Values estimated by a neural network for real and hypothetical materials (not first-principles results)

compound & symmetry & case & functional & work function [eV] \\
\hline
promethium indium molybdenum nitride (Pm$_{15}$In$_{3}$Mo$_{2}$N$_{5}$) & Pm$\bar{3}$m, No. 221 & (210)-oriented surface & ML-r²SCAN+rVV10 & 2.96 \\
lanthanum palladium silicide (LaPdSi$_{2}$) & Cmcm, No. 63 & (021)-oriented surface & ML-r2SCAN & 2.87 \\